* a-Se0.72As0.28: an ML model of a learned potential density 4.2 g/cm³
* amorphous silicon yttrium oxynitride (Si0.8Y0.2O1.655N0.164): an ML model of a learned potential density 2.9 g/cm³
* a-S0.46Ge0.23As0.19Se0.12: an ML model of a learned potential density 3.2 g/cm³
* amorphous La70Si23Sr7 oxide: an ML model of a learned potential density 5.4 g/cm³
* a-Al0.74Ti0.16Y0.1O1.58: an ML model of a learned potential density 3.5 g/cm³
* a-La0.52Si0.42Sr0.06O1.68: an ML model of a learned potential density 4.8 g/cm³
* a-Se0.69Sb0.16Si0.15: an ML model of a learned potential density 4.1 g/cm³
* amorphous Ta52Si28Y17Sc3 oxynitride with 40% N: an ML model of a learned potential density 6.1 g/cm³
* a-Se0.45Te0.37Sb0.18: an ML model of a learned potential density 5.3 g/cm³
* amorphous Si70Sc24Ti6 oxynitride with 35% N: an ML model of a learned potential density 2.9 g/cm³
* amorphous Ge75Ta25 oxide: an ML model of a learned potential density 4.2 g/cm³
* a-Si0.57Y0.34La0.09O1.78: an ML model of a learned potential density 3.7 g/cm³
* a-Al0.58Si0.42O1.71: an ML model of a learned potential density 2.6 g/cm³
* a-Ge0.39Se0.34Sb0.27: an ML model of a learned potential density 5.1 g/cm³
* a-Te0.66Si0.2Ge0.14: an ML model of a learned potential density 4.6 g/cm³
* a-Se0.61Te0.39: an ML model of a learned potential density 4.9 g/cm³
* amorphous As11Ge9Se56Te24: an ML model of a learned potential density 4.6 g/cm³
* amorphous Y59Si41 oxide: an ML model of a learned potential density 4.2 g/cm³
* a-Mg0.48Si0.33La0.19O1.43: an ML model of a learned potential density 3.7 g/cm³
* amorphous Si25As16Te59: an ML model of a learned potential density 4.5 g/cm³
* amorphous Al51As26Zr23 oxide: an ML model of a learned potential density 3.8 g/cm³
* non-crystalline Si0.79La0.16Mg0.05OxNy (N/(N+O) = 0.26): an ML model of a learned potential density 3.3 g/cm³
* non-crystalline SiO2-Ta2O5-Y2O3 (30.2 mol% Ta2O5 and 4 mol% Y2O3, balance SiO2): an ML model of a learned potential density 4.6 g/cm³
* a-S0.4As0.21Si0.2Te0.19: an ML model of a learned potential density 3.0 g/cm³
* amorphous As55Y25Ta14Sc6 oxynitride with 12% N: an ML model of a learned potential density 4.9 g/cm³
* amorphous germanium lanthanum aluminum oxynitride (Ge0.82La0.12Al0.06O1.413N0.331): an ML model of a learned potential density 4.1 g/cm³
* amorphous Si34Te66: an ML model of a learned potential density 4.2 g/cm³
* amorphous Al10Ge12S78: an ML model of a learned potential density 2.2 g/cm³
* a-As0.65S0.35: an ML model of a learned potential density 3.6 g/cm³
* a-Te0.51Se0.26Sb0.18Ge0.05: an ML model of a learned potential density 5.5 g/cm³
* amorphous Si56Al40Ti4 oxide: an ML model of a learned potential density 2.4 g/cm³
* a-Se0.79Ge0.18Si0.03: an ML model of a learned potential density 3.9 g/cm³